Surrogate-model predictions

Formula & Functional & Remark & Work of separation [J/m²] \\
\hline
AgGaSe$_{2}$(101) on CdSiAs$_{2}$(101) & ML-estimated r2SCAN+rVV10 & - & 0.8 \\
RuSi(100) on SnTe(100) & ML-estimated r2SCAN+rVV10 & - & 2 \\
LaMg$_{3}$(100) on NbAs(001) & ML-estimated r2SCAN+rVV10 & - & 3.1 \\
PtGe(011) on ZrH$_{2}$(101) & ML-estimated r2SCAN+rVV10 & - & 2.2 \\
P6/mmm SrPd5(10-10) on Fd-3m LiGa(111) & ML-estimated r2SCAN+rVV10 & - & 2.7 \\
NbRu(111) on tetragonal PbTiO$_{3}$(100) & ML-estimated r2SCAN+rVV10 & this method failed a lab check: work of separation & 2.9 \\
Hf$_{3}$Ge$_{2}$(100) on WN(0001) & ML-estimated r2SCAN+rVV10 & - & 4.4 \\
AuZn(110) on monoclinic Ga$_{2}$O$_{3}$(100) & ML-estimated r2SCAN+rVV10 & this method failed a lab check: work of separation & 0.7 \\
PbSe(111) on CaCd$_{2}$As$_{2}$(0001) & ML-estimated r2SCAN+rVV10 & - & 0.6 \\
C2/m Nb6C5(11-1) on I-42m V3S(101) & ML-estimated r2SCAN+rVV10 & - & 4.2 \\
Mo$_{3}$Si(100) on Fe$_{2}$O$_{3}$(10-11) & ML-estimated r2SCAN+rVV10 & this method failed a lab check: work of separation & 3.2 \\
Hf$_{3}$Te$_{2}$(001) on Cu$_{3}$Au(110) & ML-estimated r2SCAN+rVV10 & - & 1 \\
Ag$_{3}$Sn(001) on CoGe(100) & ML-estimated r2SCAN+rVV10 & - & 2 \\
Nb(110) on PtCoO$_{2}$(0001) & ML-estimated r2SCAN+rVV10 & - & 6.8 \\
Rb$_{2}$PbCl$_{6}$(111) on BaGeF$_{6}$(11-20) & ML-estimated r2SCAN+rVV10 & - & 0.3 \\
In(101)/V$_{2}$C(110) stack & ML-estimated r2SCAN+rVV10 & this method has passed no lab check, and failed one on pairs that react & 2.6 \\
LaSn$_{3}$(111) on Mo$_{3}$Si(111) & ML-estimated r2SCAN+rVV10 & - & 2.9 \\
Cr$_{2}$AlC(0001) on PbClF(001) & ML-estimated r2SCAN+rVV10 & this method failed a lab check: work of separation & 1 \\
Pm-3m BaNbO3(110) on P213 ZrOS(110) & ML-estimated r2SCAN+rVV10 & this method failed a lab check: work of separation & 1.8 \\
V(110)/Pd$_{2}$Si(0001) stack & ML-estimated r2SCAN+rVV10 & this method has passed no lab check, and failed one on pairs that react & 4 \\
Pnma MoGe2(001) on P63/mmc K3Bi(0001) & ML-estimated r2SCAN+rVV10 & this method failed a lab check: work of separation & 1 \\
CuZn(110)/PbWO$_{4}$(101) stack & ML-estimated r2SCAN+rVV10 & this method failed a lab check: a work of adhesion's change between two substrates & 0.5 \\
Ni$_{3}$Ge(111) on MgTiO$_{3}$(0001) & ML-estimated r2SCAN+rVV10 & this method failed a lab check: work of separation & 0.8 \\
Pnma PtSi(100) on Fm-3m Rh(100) & ML-estimated r2SCAN+rVV10 & - & 4.3 \\
TiAl(110) on ScRh$_{3}$(111) & ML-estimated r2SCAN+rVV10 & - & 4.3 \\
Ce(111)/C-terminated Ti$_{3}$AlC(001) stack & ML-estimated r2SCAN+rVV10 & this method has passed no lab check, and failed one on pairs that react & 2.7 \\
Y(0001) on WO2(111) (tugarinovite structure) & ML-estimated r2SCAN+rVV10 & this method has passed no lab check, and failed one on pairs that react & 2.8 \\
P4/mmm CoPt(100) on P63/mmc NiSb(0001) & ML-estimated r2SCAN+rVV10 & - & 3.8 \\
P-3m1 Ti2O(0001) on Pnma HfSi(210) & ML-estimated r2SCAN+rVV10 & - & 3.7 \\
MnGa(001) on orthorhombic BaTiO$_{3}$(100) & ML-estimated r2SCAN+rVV10 & this method failed a lab check: work of separation & 2.6 \\
TiSi(110) on Cs$_{2}$PtC$_{2}$(10-10) & ML-estimated r2SCAN+rVV10 & this method failed a lab check: work of separation & 0.7 \\
IrGe(101) on Ta$_{2}$C(01-11) & ML-estimated r2SCAN+rVV10 & - & 3.7 \\